# Surrogate-model predictions

In18WMoAsO36 (space group P3) by ML-r2SCAN → net moment 0.026 μB per atom